Surrogate-model predictions for materials that may not exist (not first-principles results).

When La$_{3}$SnS (Pm-3m) is calculated with ML-PBEsol + spin-orbit coupling, the resistivity at 300 K is 45.7 μΩ cm.
When Sc3Ta2Si4C4 (P3m1) is calculated with ML-r2SCAN, the resistivity at 300 K is 29.8 μΩ cm.
We ran ML-r2SCAN on Zr$_{5}$B$_{4}$ (Pm-3) and found that its resistivity at 300 K is 78 μΩ cm.
We ran ML-PBEsol on K8NaTe (P3m1) and found that its resistivity at 300 K is 8.2 μΩ cm.
We ran ML-r2SCAN on La4Y3SnRu2Pt (P1) and found that its resistivity at 300 K is 184 μΩ cm.
When CaIrO$_{3}$ (I4mm) is calculated with ML-r2SCAN, the resistivity at 300 K is 45.4 μΩ cm.
We ran ML-r2SCAN on CeCoAl (C2/m) and found that its resistivity at 300 K is 78 μΩ cm.
When Zr$_{2}$SnC (P6$_{3}$/mmc) is calculated with ML-r2SCAN, the resistivity at 300 K is 16.6 μΩ cm.
When RhIrPt$_{6}$ (I4/mmm) is calculated with ML-r2SCAN, the resistivity at 300 K is 11.9 μΩ cm.
We ran ML-r2SCAN on AgV3 (I4mm) and found that its resistivity at 300 K is 56 μΩ cm.
When SrAgZn$_{11}$ (C2/m) is calculated with ML-r2SCAN, the resistivity at 300 K is 14.7 μΩ cm.
We ran ML-PBEsol + spin-orbit coupling on NiPt6Cu5 (P63mc) and found that its resistivity at 300 K is 12.4 μΩ cm.
When MgZrCoMoN$_{4}$ (Pnma) is calculated with ML-r2SCAN, the resistivity at 300 K is 87 μΩ cm.
We ran ML-r2SCAN on Nd2MgGe2 (P4/mbm) and found that its resistivity at 300 K is 50 μΩ cm.
When ordered Hf$_{0.2}$Zr$_{0.8}$N (Immm) is calculated with ML-r2SCAN, the resistivity at 300 K is 17.7 μΩ cm.
When Sr$_{6}$InBi$_{9}$Pd$_{3}$ (I4/mmm) is calculated with ML-r2SCAN, the resistivity at 300 K is 65 μΩ cm.
We ran ML-PBEsol on CaCrCoAs3 (Pmmn) and found that its resistivity at 300 K is 72 μΩ cm.
When Dy$_{5}$InGe$_{2}$ (I4/mcm) is calculated with ML-r2SCAN, the resistivity at 300 K is 122 μΩ cm.
When YPt (Pmmm) is calculated with ML-r2SCAN, the resistivity at 300 K is 13.7 μΩ cm.
We ran ML-r2SCAN on Al$_{5}$C$_{3}$N$_{2}$ (R-3m) and found that its resistivity at 300 K is 32.3 μΩ cm.
We ran ML-r2SCAN on Tb$_{6}$Mg$_{3}$Ti$_{35}$Co$_{4}$Ni$_{24}$ (R-3) and found that its resistivity at 300 K is 164 μΩ cm.
When Ca$_{2}$ZrAl$_{4}$Pt (P2/m) is calculated with ML-r2SCAN, the resistivity at 300 K is 35.3 μΩ cm.
We ran ML-r2SCAN on Th6PtN4 (Cmcm) and found that its resistivity at 300 K is 67 μΩ cm.
When Ti$_{2}$Te$_{3}$Au (Pmmm) is calculated with ML-r2SCAN, the resistivity at 300 K is 132 μΩ cm.